Estimated by a model fitted to DFT

We ran ML-r²SCAN+rVV10 on Fm-3m Co(110) on P4132 Nb3Al2C(110) and found that its work of separation is 4.2 J/m².
When a film of Pm-3m ScAl<sub>3</sub>(110) on P6<sub>3</sub>/mmc K<sub>3</sub>As(0001) is calculated with ML-r²SCAN+rVV10 (remark: this method failed a lab check: work of separation), the work of separation is 0.7 J/m².
When a film of P6<sub>3</sub>/mmc Be(0001) on Cmcm NiB(010) is calculated with ML-r²SCAN+rVV10, the work of separation is 3.1 J/m².
We ran ML-r²SCAN+rVV10 on Fm-3m Pt(111) on P21 Te2O5(001) (remark: this method failed a lab check: work of separation) and found that its work of separation is 1.2 J/m².
When a film of Fm-3m NaH(100) on I4/mmm PbF<sub>4</sub>(001) is calculated with ML-r²SCAN+rVV10, the work of separation is 1.3 J/m².
When a film of P-3m1 Sm<sub>2</sub>O<sub>2</sub>S(01-11) on Pmc2<sub>1</sub> AlGaN<sub>2</sub>(100) [wurtzite (11-20)] is calculated with ML-r²SCAN+rVV10, the work of separation is 1.6 J/m².
When a film of Pmc2<sub>1</sub> AlInN<sub>2</sub>(010) [wurtzite (10-10)] on P6<sub>3</sub>mc AlN(11-20) is calculated with ML-r²SCAN+rVV10, the work of separation is 1.8 J/m².
We ran ML-r²SCAN+rVV10 on a film of Fd-3m LaMg<sub>2</sub>(110) on F-43m GaSb(110) (remark: this method failed a lab check: work of separation) and found that its work of separation is 1.9 J/m².
We ran ML-r²SCAN+rVV10 on a film of Fm-3m Cu(100) on Pm-3m MgAg(111) and found that its work of separation is 2.4 J/m².
We ran ML-r²SCAN+rVV10 on a film of I4/mcm Ta<sub>2</sub>Si(112) on Pbcn V<sub>2</sub>C(010) and found that its work of separation is 5.5 J/m².
When a film of P6<sub>3</sub>/mmc Nb<sub>2</sub>GaC(0001) on P6<sub>3</sub>/mmc Cr<sub>2</sub>AlC(10-10) is calculated with ML-r²SCAN+rVV10, the work of separation is 3.2 J/m².
We ran ML-r²SCAN+rVV10 on P6/mmm ScB2(11-20) on R-3 MnTiO3(01-12) (remark: this method failed a lab check: work of separation) and found that its work of separation is 2.4 J/m².
We ran ML-r²SCAN+rVV10 on Pm-3m ErMg(111) on Fm-3m Co(111) and found that its work of separation is 3.2 J/m².
We ran ML-r²SCAN+rVV10 on a film of Pm-3m MgAu(100) on P6<sub>3</sub>/mmc RhTe(10-11) and found that its work of separation is 2.3 J/m².
When a film of Pm-3n Nb<sub>3</sub>Sn(111) on Fm-3m Rh<sub>2</sub>P(111) is calculated with ML-r²SCAN+rVV10, the work of separation is 3.7 J/m².
We ran ML-r²SCAN+rVV10 on a film of P6<sub>3</sub>/mmc Hf<sub>2</sub>S(10-10) on P6<sub>3</sub>/mmc WSe<sub>2</sub>(0001) (remark: this method failed a lab check: work of separation) and found that its work of separation is 0.3 J/m².
When a film of I4<sub>1</sub>/a SrAu<sub>2</sub>O<sub>4</sub>(112) on P-4m2 InGaSb<sub>2</sub>(100) [zincblende (110)] is calculated with ML-r²SCAN+rVV10, the work of separation is 2.2 J/m².
When a film of I4/mcm Hf<sub>2</sub>Ge(112) on Pm-3m ZrRh<sub>3</sub>(111) is calculated with ML-r²SCAN+rVV10, the work of separation is 4.5 J/m².
When a Bi(0001)/Si<sub>3</sub>N<sub>4</sub>(10−10) (β-silicon nitride type) stack is calculated with ML-r²SCAN+rVV10 (remark: this method failed its lab check), the work of separation is 0.7 J/m².
When a La(001)/orthorhombic perovskite-type LaScO<sub>3</sub>(100) stack is calculated with ML-r²SCAN+rVV10 (remark: this method failed a lab check: a work of adhesion's change between two substrates), the work of separation is 1.4 J/m².
When a film of Pm-3m TbMg(110) on C2/c ZnSiO<sub>3</sub>(100) is calculated with ML-r²SCAN+rVV10 (remark: this method failed a lab check: work of separation), the work of separation is 2.4 J/m².
We ran ML-r²SCAN+rVV10 on a film of R-3 Mo<sub>3</sub>Te<sub>4</sub>(01-12) on Im-3m Nb(110) and found that its work of separation is 1.9 J/m².
When Na(110) on V2C(110) (ζ-Fe2N structure) is calculated with ML-r²SCAN+rVV10 (remark: this method has passed no lab check, and failed one on pairs that react), the work of separation is 1.3 J/m².
When a film of Pnnm RuAs<sub>2</sub>(101) on F-43m GaN(100) is calculated with ML-r²SCAN+rVV10, the work of separation is 3.1 J/m².